Learned estimates of DFT results (not first-principles results)

an ML model of a learned potential run on amorphous Si82La11Y7 oxynitride with 27% N finished: volumetric mass density = 3.2 g cm⁻³